Pt2VAl (#123) by ML-r2SCAN → Poisson's ratio 0.290
C6H6CaCl2P2O (#7) by ML-r²SCAN+rVV10 shifted to the HSE06 gap → energy at which direct absorption first reaches 10 per micrometre 4.60 eV